Machine-learning estimates, not calculations

theta-Al2O3, single F atom replacing O and Ca on the Al sublattice side by side by estimated HSE06 => pair binding energy for a Fermi level at the valence band's top 0.27 eV
ferroelectric orthorhombic HfO2, substitutional nitrogen on the oxygen sublattice beside a Fe_Hf substitution by surrogate HSE06 => reaction energy gain for Fe_Hf(-1) + N_O(+2) → Fe_Hf–N_O(+1) 1.36 eV
BN, diffusing La interstitials, q = +3, hexagonal by ML-predicted r2SCAN => migration barrier 0.79 eV
4H-SiC, Be at a site normally held by C in the first coordination shell of one F atom in place of a host C atom by ML-estimated HSE06 (remark: shallow levels aren't counted) => transition level for 0/-1 relative to the VBM 1.84 eV
zinc-blende GaAs (F-43m), complex of Se on the As sublattice and one Li atom in an interstitial position at nearest-neighbour separation by surrogate HSE06 (remark: shallow levels aren't counted) => +2/0 level relative to the VBM 1.2 eV
diamond cubic Si (Fd-3m), B on Si's site next to interstitial vanadium (V, which isn't a vacancy) by estimated HSE06 hybrid DFT => Eb (positive = bound) for B_Si′ + vanadium_i• → (B_Si–vanadium_i)× 0.56 eV
ZrO2, Mn_i [+2], tetragonal by ML-predicted HSE06 => diffusion barrier 2.19 eV
Cu2O, mobile interstitial In with charge +3, cuprite by ML-HSE06 => diffusion barrier 0.76 eV
Sc2O3, Cu_int carrying total charge +2, bixbyite by surrogate r2SCAN => kinetic barrier to long-range diffusion 1.05 eV
c-BAs, Y_B-Zn_B pair by ML-estimated HSE06 (remark: shallow levels aren't counted) => ε(+1/-1) above the valence band maximum 0.29 eV
fluorite CaF2, Zr at a site normally held by Ca and the O-on-F substitution on neighbouring sites by ML-estimated HSE06 (remark: shallow levels aren't counted) => transition level above valence band (+1/0) 7.62 eV
bixbyite Y2O3, Ti_Y substitutional defect immediately neighbouring the Fe_Y substitutional defect by ML-estimated HSE06 => binding energy associated with Fe_Y(0) + Ti_Y(+1) → Fe_Y–Ti_Y(+1) 0.26 eV
wurtzite BeO, Ga_Be-Mg_Be complex by estimated HSE06 => binding energy (positive if they attract) (Ga_Be(-3) + Mg_Be(0) → Ga_Be–Mg_Be(-3)) 0.54 eV
wurtzite GaN, Mn at an interstitial site paired with Na occupying one Ga site at nearest-neighbour distance by estimated HSE06 => binding energy (positive if they attract) (between neutral defects) 5.16 eV
HfSiO4 (I41/amd), Cd_Hf substitution paired with La replacing a Hf atom by ML-estimated HSE06 (remark: shallow levels aren't counted) => -1/-2 level relative to the VBM 1.3 eV
zinc-blende CdTe, Cd vacancy with S on the Te sublattice as its nearest neighbour by ML-HSE06 => neutral complex dissociation energy 0.21 eV
β-Ga2O3, Sb on Ga's site next to Ti on Ga's site by ML-estimated HSE06 (remark: shallow levels aren't counted) => thermodynamic charge transition level (+3/+2) from the valence band 2.94 eV
alpha-Ge, Ru at a Ge site beside B substituting for Ge by ML-estimated HSE06 => binding energy (positive if they attract) (between neutral defects) 0.79 eV
orthorhombic Si2N2O, nearest-neighbor pair of N at an O site and Mg at a Si site by surrogate HSE06 => neutral binding energy 1.58 eV
WSe2, As interstitial, q = +1, bulk 2H by estimated HSE06 => hopping barrier for long-range diffusion 0.99 eV
zinc-blende GaP, Na_i defect paired with substitutional Re on the Ga site at nearest-neighbour distance by ML-predicted HSE06 => fixed-charge binding energy for Re_Ga(+2) + Na_i(+1) → Re_Ga–Na_i(+3) -0.62 eV
ceria (CeO2) (Fm-3m), Cu interstitial and one Ge atom in place of a host Ce atom on neighbouring sites by surrogate HSE06 => energy released by the reaction Ge_Ce(0) + Cu_i(+1) → Ge_Ce–Cu_i(+1) 0.86 eV
wurtzite ZnO, C atom at an interstitial site beside substitutional Re on the Zn sublattice by estimated HSE06 => neutral complex dissociation energy 0.79 eV
wurtzite AlN, Li-on-Al substitution with Mn substituting for Al as its nearest neighbour by ML-estimated HSE06 (remark: shallow levels aren't counted) => ε(-2/-3) above the valence band maximum 3.7 eV